Machine-learning estimates, not calculations

Q: What does ML-predicted HSE06 give for a carbon atom occupying an oxygen lattice site neighboring interstitial vanadium in polar orthorhombic HfO2 (Pca2_1, orthorhombic)?
A: The E_bind for neutral pair from neutral constituents (positive = bound) is 3.41 eV.